Estimates for ideal, clean interfaces

{"compound": "Ga2O3(100) [C2/m]/BiOF(001) [P4/nmm] junction", "method": "estimated r²SCAN+rVV10", "work per unit area to separate the interface into two free surfaces [J/m2]": 0.53}
{"compound": "Ir(111) deposited on N-terminated Ti3AlN(001)", "method": "estimated r²SCAN+rVV10", "remark": "this method has passed no lab check, and failed one on pairs that react", "reversible work per unit area to separate the interface into two free surfaces [J/m2]": 4.63}